Every entry in this file is a machine-learned estimate of what the listed functional would return, not a calculated or measured result. Some random noise has been added.

For SiGe (F-43m) containing an interstitial N atom and one C atom in an interstitial position as nearest neighbours, ML-predicted HSE06 gives the pair binding energy (neutral charge states, negative if unbound) as 1.9 eV.
What does ML-predicted r2SCAN give for the solute segregation energy (energy with the dopant at its preferred interface site less that with it in the semiconductor) of an interstitial Cu atom at the interface of amorphous Mg0.8Al0.2O1.1 on Si(001) (remark: an idealized interface; a learned potential made the glass)? about -0.2 eV.
In this work, the segregation energy for the Cl interstitial at the Si(111) face beneath a layer of Ta2B (relaxed from COD 1511330) (remark: an idealized interface) at the ML-predicted r2SCAN level is -3.0 eV.
The entry for W(110) in contact with TaN-ended ε-Fe2N-type Ta2N(10-11) across an interface containing 0.30 ML of Zr (remark: this method has passed no lab check, and failed one on pairs that react) records the ML-predicted r2SCAN+rVV10 relaxed film-substrate work of separation as about 3.62 J/m2.
For the O_Ge substitutional defect paired with Be on the Si sublattice at nearest-neighbour distance in SiGe, ordered as zinc blende (the real alloy is random), we find the ML-predicted HSE06 neutral binding energy (referenced to the two isolated neutral defects, positive if pairing is favoured) to be 1.44 eV.
ML-predicted HSE06 trapping energy (energy released when the neutral cluster binds one more neutral interstitial) for a monovacancy with two B substituted in its first shell in Si (Fd-3m) after capturing interstitial Ru: 4.4 eV.
The table lists the ML-predicted HSE06 neutral binding energy (referenced to the two isolated neutral defects, positive if pairing is favoured) for the Bi-on-N substitution paired with the Sn_B substitutional defect at nearest-neighbour distance in bulk hexagonal BN as 2.6 eV.
If ML-predicted HSE06 is used for Ti at an interstitial site and a substitutional Be atom side by side in silicon, the resulting pairing energy (isolated neutral defects minus neutral pair, positive if bound) is 2.64 eV.
Q: What is the ML-predicted HSE06 trap binding energy (last interstitial only, all species neutral, positive if trapped) for a cluster of three As substituted next to a vacancy in silicon with interstitial Pt attached? A: 3.5 eV.
With ML-predicted HSE06, the neutral-pair binding energy for Se at a site normally held by O directly beside the Be-on-La substitution in LaAlO3 is 2.3 eV.
What does ML-predicted HSE06 give for the pair binding strength (energy by which the neutral pair lies below its separate neutral constituents) of Sb occupying one Se site with P substituting for W as its nearest neighbour in bulk 2H-WSe2? 0.91 eV.
When Ge containing the Cu interstitial attached to a single TeV defect (remark: all defects neutral) is treated with ML-predicted HSE06, the stepwise interstitial binding energy is about 3.1 eV.
The short answer is that the ML-predicted r2SCAN+rVV10 relaxed work of separation for the Pt(001)/IrO2(100) (rutile structure) junction incorporating 5.9 atoms/nm² of F (remark: this method has passed no lab check, and failed one on pairs that react) is about 2.0 J/m².
System: a single Ga atom replacing Si at the interface of NbAu2 on Si(111) (remark: an idealized interface); functional: ML-predicted r2SCAN; segregation energy (final minus initial energy as the dopant leaves the semiconductor interior for the best interface site): about -1.1 eV.
For Al(111) on rutile-type SnO2(110) with B at 0.17 monolayer coverage trapped beneath the film (remark: not checked against measurements), we find the ML-predicted r2SCAN relaxed work of separation to be about 1.3 J/m².
